| formula | symmetry | method | remark | result |
|---|---|---|---|---|
| C12H16BrNO3 | P-1, No. 2 | ML-r²SCAN with spin–orbit coupling | - | r2SCAN gap with the coupling 3.28 eV |
| TbSrBS4 | P2_1/m, No. 11 | ML-DFT-HSE06 | 4f levels left out | predicted least direct gap 2.93 eV |
| Ta3Ir3GaSn2 | Imm2 | ML-DFT-r2SCAN | - | largest atomic moment 0.222 μB |
| Bi4B6O15 | C2/c, No. 15 | ML-r²SCAN and HSE06 | - | birefringence 0.074 |
| CaEuAl4O8 | P312 | ML-r²SCAN+U | - | hole density of states mass 39.1 m_e |
| InMo2Sc3 | P4/mmm, No. 123 | ML-DFT-r2SCAN | - | mean interband ε2 from 800 to 2500 nm 36.6 |
| Al8SiO14 | P1, No. 1 | ML-r²SCAN shifted to the HSE06 gap | - | birefringence at long wavelengths 0.0102 |
| CdBi12O20 | I23, No. 197 | ML-DFT-r2SCAN | - | predicted band gap with spin-orbit coupling 0.08 eV |